Crystal; Symmetry; Case; Theory; Result
(100)-oriented cubic Nb2O5 surface; Fm-3m, No. 225; -; an ML model of the study of adsorption in HSE06+D4 (starting from r²SCAN's structures); HSE06+D4 adsorption energy of hydrogen -0.39 eV
(110)-oriented monoclinic Sr2Y2ZnO7 surface; C2/c, No. 15; -; ML-r²SCAN; r2SCAN-calculated oxygen adsorption energy ΔE_O 1.59 eV
(11-21)-oriented hexagonal NiPdGe surface; P-62m, No. 189; -; ML-r²SCAN; r2SCAN-calculated hydrogen adsorption energy ΔE_H -0.73 eV
(011)-oriented orthorhombic Na2CuO2 surface; Immm, No. 71; -; ML-BEEF-vdW, on RPBE's structures; E_ads of CO (BEEF-vdW) -0.90 eV
(104)-oriented orthorhombic HfMoAl surface; Amm2, No. 38; -; ML-RPBE; H adsorption energy (RPBE) -0.81 eV
MgP2O6; P-1; (010) surface; an ML model of the study of adsorption in HSE06+D4 (starting from r²SCAN's structures); HSE06-D4 adsorption energy of NH3 -1.24 eV
Ge3Sb2; Ibam; (010) surface; ML-RPBE; N adsorption energy (RPBE) 1.37 eV
(001)-oriented orthorhombic TaVB2 surface; Pmc2_1, No. 26; -; ML-r²SCAN; r2SCAN-calculated hydrogen adsorption energy ΔE_H -1.06 eV
(100)-oriented cubic TiGe surface; P2_13, No. 198; -; an ML model of the study of adsorption in HSE06+D4 (starting from r²SCAN's structures); HSE06-D4 adsorption energy of OH -0.98 eV
(001)-oriented orthorhombic TiRuPtCu surface; Pmmm, No. 47; -; an ML model of the study of adsorption in HSE06+D4 (starting from r²SCAN's structures); HSE06+D4 adsorption energy of hydrogen -0.91 eV
(01-12)-oriented rhombohedral CoAu7Bi6P10 surface; R-3, No. 148; -; an ML model of the study of adsorption in HSE06 (starting from r²SCAN's structures); ΔE_ads(H2O) at the HSE06 level -0.35 eV
(011)-oriented orthorhombic Ca6Au5 surface; Immm, No. 71; -; an ML model of the study of adsorption in HSE06+D4 (starting from r²SCAN+rVV10's structures); HSE06-D4 adsorption energy of CO -0.91 eV
(001)-oriented triclinic In8Zr33N30 surface; P-1, No. 2; -; ML-BEEF-vdW, on RPBE's structures; E_ads(H) from BEEF-vdW 0.10 eV
(10-11)-oriented rhombohedral MnPt2Sn4 surface; R-3m, No. 166; -; ML-RPBE; H adsorption energy (RPBE) 0.08 eV
(311)-oriented cubic Zr4Rh2N surface; Fd-3m, No. 227; -; an ML model of the study of adsorption in HSE06+D4 (starting from r²SCAN's structures); HSE06-D4 adsorption energy of CO -3.22 eV
(10-10)-oriented hexagonal CaCo2In3 surface; P6/mmm, No. 191; -; ML-RPBE; RPBE adsorption energy of OH -1.12 eV
(111)-oriented cubic Pd3Zn surface; Pm-3m, No. 221; -; ML-r²SCAN; r2SCAN-calculated oxygen adsorption energy ΔE_O 1.14 eV
(100)-oriented cubic BiAuTe surface; P2_13, No. 198; -; an ML model of the study of adsorption in HSE06 (starting from r²SCAN's structures); DFT-HSE06 adsorption energy of atomic oxygen 1.71 eV
(001)-oriented monoclinic VMn7AlAu3 surface; C2/m, No. 12; -; ML-r²SCAN; r2SCAN-calculated hydrogen adsorption energy ΔE_H -0.28 eV
(01-12)-oriented rhombohedral Bi12Se19 surface; R-3m, No. 166; -; ML-r²SCAN; energy of adsorption of OH (r²SCAN meta-GGA) 0.34 eV
Rh2ScGa; I4/mmm; (112) surface; ML-RPBE; H adsorption energy (RPBE) -0.56 eV
(10-14)-oriented rhombohedral ordered Ti0.5Zr0.5C surface; R-3m, No. 166; -; ML-RPBE; H adsorption energy (RPBE) -0.56 eV
(111)-oriented orthorhombic SrFe2Al3 surface; Cmcm, No. 63; -; an ML model of the study of adsorption in HSE06+D4 (starting from r²SCAN's structures); HSE06+D4 adsorption energy of oxygen -2.17 eV
(100)-oriented monoclinic Au29Y3Ge4 surface; Cm, No. 8; -; an ML model of the study of adsorption in HSE06+D4 (starting from r²SCAN's structures); HSE06-D4 adsorption energy of CO -0.67 eV